At the ML-r²SCAN level, amorphous S<sub>0.69</sub>Hf<sub>0.31</sub> (remark: a learned potential made the glass) shows a static relative permittivity ε<sub>r</sub> of 16.2.
At the ML-r2SCAN+rVV10 level, bilayer CrO2Cl2 (remark: this method failed a lab check) shows a work of adhesion (W<sub>ad</sub>) of 0.186 J/m2.